Machine-learning estimates, not calculations

| Compound | Theory | Remark | Work of separation W_sep [J/m²] |
|---|---|---|---|
| Au(111)/CoSi(110) junction | ML-estimated r2SCAN+rVV10 | - | 2.43 |
| I41md NbAs(001) on I4/mmm VNi3(001) | ML-estimated r2SCAN+rVV10 | - | 5.04 |
| CoGa(110)/TlInS2(0001) junction | ML-estimated r2SCAN+rVV10 | this method failed a lab check: work of separation | 0.66 |
| TaIr3(100)/RbF(100) junction | ML-estimated r2SCAN+rVV10 | this method failed a lab check: work of separation | 1.05 |
| Ta5N6(0001)/WSe2(0001) junction | ML-estimated r2SCAN+rVV10 | this method failed a lab check: work of separation | 1.58 |
| Pm-3m ZrRh3(111) on P42/nmc Nb4O5(100) | ML-estimated r2SCAN+rVV10 | - | 4.05 |
| bcc W(110)/Rb2PtCl6(110) junction | ML-estimated r2SCAN+rVV10 | this method failed a lab check: work of separation | 1.1 |
| Ni3P(100)/Ni3Ge(111) junction | ML-estimated r2SCAN+rVV10 | - | 3.47 |